Approximate values from a learned model for materials that may not exist (not calculations)

Compound	Symmetry	Theory	Result
La2VGeWN3	R3	ML-r2SCAN	Drude plasma frequency 1.73 eV
La6Na15Sr4	Pm	ML-r2SCAN	Drude plasma frequency 1.32 eV
Al3BaMg	I-4m2	ML-r2SCAN	Drude plasma frequency 3.76 eV
Y3CoGa	C2/m	ML-r2SCAN	Drude plasma frequency 1.78 eV
SrFeRuGe2	I-4m2	ML-r2SCAN	Drude plasma frequency 2.11 eV
BaLaTe4	C2/m	ML-r2SCAN+rVV10	Drude plasma frequency 3.85 eV
Ir2NbGa	I4/mmm	ML-r2SCAN	Drude plasma frequency 3.68 eV
Hf2ScSn	P4/mmm	ML-r2SCAN	r2SCAN plasma frequency 3.28 eV
Ba2GaGe3In4	P-4m2	ML-r2SCAN	Drude plasma frequency 4.57 eV
InZn3	Cmcm	ML-r2SCAN	Drude plasma frequency 8.24 eV
Y6Zn5In	Immm	ML-r2SCAN	Drude plasma frequency 3.33 eV
Ru2SiB2	I4/mmm	ML-r2SCAN	Drude plasma frequency 3.56 eV
Ir2LaSiSr3Y9Zn	P4/nmm	ML-r2SCAN	Drude plasma frequency 1.83 eV
NbNi4Pt	F-43m	ML-r2SCAN	Drude plasma frequency 3.07 eV
Fe10Ti3V5Zr12	P-4m2	ML-r2SCAN	Drude plasma frequency 2.24 eV
NNi2PSr	I4mm	ML-r2SCAN	Drude plasma frequency 4.19 eV
Al5Cu5Mg2	Pmmm	ML-r2SCAN	Drude plasma frequency 5.57 eV
B4Rh4Tm	P42/nmc	ML-r2SCAN	Drude plasma frequency 3.70 eV
Au6C6Se3Si	C2/m	ML-r2SCAN+rVV10	Drude plasma frequency 2.60 eV
B4Rh4ScSr	P4/mmm	ML-r2SCAN	Drude plasma frequency 3.65 eV
CaRhIrP2	C2/m	ML-r2SCAN	Drude plasma frequency 3.10 eV
AgLaMgPd	R3m	ML-r2SCAN	Drude plasma frequency 4.39 eV
DySb2Y4	R-3m	ML-r2SCAN	Drude plasma frequency 2.15 eV
SrAgAuBi2	P21/m	ML-r2SCAN+rVV10	Drude plasma frequency 3.71 eV
Re6VZn5	Immm	ML-r2SCAN	Drude plasma frequency 3.54 eV
AgAs4Ga4RuSc	Imm2	ML-r2SCAN	Drude plasma frequency 1.99 eV
InPr2Sc2	P4/mbm	ML-r2SCAN	Drude plasma frequency 2.23 eV
Nb2Ru5SnPt2	P4/mbm	ML-r2SCAN	Drude plasma frequency 3.22 eV
Cr3Ir10Mn5Ti2	P42/mmc	ML-r2SCAN	Drude plasma frequency 3.22 eV
Al2PdZr2	P4/mbm	ML-r2SCAN	Drude plasma frequency 2.24 eV
Ba2O6RhSc	Fm-3m	ML-r2SCAN	Drude plasma frequency 1.82 eV
GaCu5Ag4Pt6Au4	Cmm2	ML-r2SCAN	Drude plasma frequency 5.31 eV